Approximate values: calculated results with some random noise added.

The energy difference ΔE (Ga site in the 2nd GaAs atomic plane minus main interfacial site) that approximate r2SCAN assigns to Ge in place of Al or Ga at the interface of Al0.5Ga0.5As on GaAs(001) (1.56×10¹⁴ per cm²) is 0.05 eV.
Modelling Al_Ge or Al_Si at the Ge/Si(111) interface (1.95×10¹⁴ cm⁻²) with approximate r2SCAN, one finds that the E(Si site, 6th atomic layer of Si) − E(main interface site) is about 0.6 eV.
Q: What is the approximate r2SCAN energy on the substitutional site in the interior of Ge relative to the main interface site for S_Ge or S_Si at the Ge/Si(111) interface (1.95×10¹⁴ cm⁻²)? A: 0.5 eV.
This section concerns nitrogen substituted for germanium or silicon at the interface of Si₀.₅Ge₀.₅ grown on Si(111) (1.95×10¹⁴ cm⁻²) (remark: another sort of site lies lower; the alloy is an ordered stand-in), whose substitutional impurity energy in the third atomic plane of silicon, referenced to the principal interface site in approximate r2SCAN is about 0.19 eV.
